# Predictions of a model fitted to DFT for known or invented materials (not simulated directly)

TiGeO3 [I4] by ML-DFT (r2SCAN) -> Young's modulus 67 GPa
RbY(SeO3)2 [Pnma] by ML-r2SCAN shifted to the HSE06 gap -> birefringence at long wavelengths 0.10
Cu8 O48 W12 Zn7 [P1], neutral O-site vacancy by ML-DFT (r2SCAN) -> change of the net moment by a vacancy -0.01 μB
Cu3 Ge2 Nb1 Sr2 [P3m1] by ML-DFT (r2SCAN) -> permittivity at 633 nm (ε1) 2
Pd2 Pt5 Zr1 [Fmmm] by ML-DFT (r2SCAN) -> reflectance (633 nm) 66 %
Cu2 Ni3 Pd1 [Pmmn] by ML-r2SCAN+rVV10 -> reflectance (dip in reflectance) 57 %
La2Pt4PdGe3 [P-4m2] by ML-DFT (r2SCAN) -> reflectance (633 nm) 49 %
Ge1 Hf1 Na2 O5 [P2₁/c] by ML-hybrid DFT (HSE06) -> estimated least direct gap 5.4 eV